# Machine-learning estimates for real and hypothetical materials

compound  theory  remark  work of separation [J/m²]
Cu$_{2}$GeS$_{3}$ (010) deposited on PdSe$_{2}$ (001)  ML-r2SCAN+rVV10  this method failed a lab check  0.36
CsBr (100) deposited on BaAu$_{2}$O$_{4}$ (112)  ML-r2SCAN+rVV10  this method failed a lab check  0.85
TiNiSn (110) deposited on Li$_{3}$N (10-10)  ML-r2SCAN+rVV10  this method failed a lab check  1.56
Fe$_{2}$B (101) deposited on YScO$_{3}$ (001)  ML-r2SCAN+rVV10  this method failed a lab check  1.97
BaSrTi$_{2}$O$_{6}$ (100) [perovskite (110)] deposited on orthorhombic BaTiO$_{3}$ (100)  ML-r2SCAN+rVV10  this method failed a lab check  2.14
R-3m KHoS2(10-14) on I41/a CaMoO4(001)  ML-r2SCAN+rVV10  this method failed a lab check  0.72
P-4m2 AlInP2(100) [zincblende (110)] on F-43m TiCoSb(110)  ML-r2SCAN+rVV10  this method failed a lab check  2.52
TaS$_{2}$ (0001) deposited on KYS$_{2}$ (0001)  ML-r2SCAN+rVV10  this method failed a lab check  0.53
YPd$_{3}$ (110) deposited on ZrPtGe (100)  ML-r2SCAN+rVV10  this method failed a lab check  4.12
Ni$_{3}$Sn$_{4}$ (001) deposited on β-W (110)  ML-r2SCAN+rVV10  this method failed a lab check  3.95
TaB$_{2}$ (0001) deposited on cubic La (100), lattice match 4  ML-r2SCAN+rVV10  this method failed a lab check  3.91
monoclinic MoO$_{2}$ (10-1) deposited on ZrS$_{3}$ (001)  ML-r2SCAN+rVV10  this method failed a lab check  0.27